Estimates for ideal, clean interfaces

Ti2AlN(10-10) (P63/mmc) on top of Pt6Si5(001) (P21/m) by ML-predicted r2SCAN+rVV10 => work of separation 2.48 J/m^2
Pd(001)–PbWO4(101) interface by ML-predicted r2SCAN+rVV10 (remark: this method failed a lab check: a work of adhesion's change between two substrates) => work of separation 0.91 J/m^2
Cmcm Nb2B3(010) on Fm-3m Cu(110) by ML-predicted r2SCAN+rVV10 => work of separation 3.57 J/m^2
Fm-3m Co(110) on P4/mmm Ba2Nb5O9(001) by ML-predicted r2SCAN+rVV10 => work of separation 2.02 J/m^2